Estimates, from a fitted model

# ML-estimated characteristic Debye temperature [K]; ML-estimated formation enthalpy per atom [eV/atom]
LaPt$_{2}$Rh 231, -0.76
Zr$_{5}$Ge$_{2.57}$Ru$_{0.43}$ 329, -0.86
BaGeN 254, -0.68
Pt$_{0.8}$Pd$_{0.2}$Si$_{3}$P$_{2}$ 479, -0.42
Cs$_{2}$Ge$_{2}$TeH$_{10}$O$_{14}$ 275, -1.41
Ca$_{0.64}$Sr$_{0.36}$Pd$_{3}$P 230, -0.85
LaBiSe 207, -1.55
LaIn$_{3}$Pd 210, -0.69
RhAlSi 443, -0.75
LiSiIn 389, -0.21
MnHfN (F-43m, cubic) 457, -1.20
Ge3Ag2 (C2/m) 235, 0.08
Y3In4Ga4Sb11 219, -0.44
Y$_{3}$Mn$_{5}$O$_{12}$ 537, -2.82
Ir$_{0.58}$Rh$_{0.3564}$Nb$_{0.0036}$Se$_{2}$ 236, -0.43
Si$_{2}$Ag$_{2}$Mo 313, -0.07